Values estimated by a neural network for real and hypothetical materials:

| crystal | functional | remark | static dielectric constant |
|---|---|---|---|
| amorphous As40Te25Se35 | ML-r²SCAN | a learned potential made the glass | 16.2 |
| amorphous Ta59La31Mg10 oxide | ML-r²SCAN | a learned potential made the glass | 19.9 |
| amorphous Nb0.69Sn0.31O2.34 | ML-r²SCAN | a learned potential made the glass | 19.1 |
| amorphous Al0.49Hf0.36Si0.1Ti0.05O1.75 | ML-r²SCAN | a learned potential made the glass | 12.2 |
| amorphous Zr0.38Al0.36Hf0.17La0.09O1.78 | ML-r²SCAN | a learned potential made the glass | 18.0 |
| amorphous Ge64Pb36 oxide | ML-r²SCAN | a learned potential made the glass | 11.9 |
| amorphous Al0.38Sn0.33In0.29O1.67 | ML-r²SCAN | a learned potential made the glass | 13.0 |
| amorphous Si61Sr20Zr13Al6 oxide | ML-r²SCAN | a learned potential made the glass | 7.6 |